Q: What does ML-r2SCAN give for TiNbAl2 (001) (Pmmn)?
A: The work function is 4.4 eV.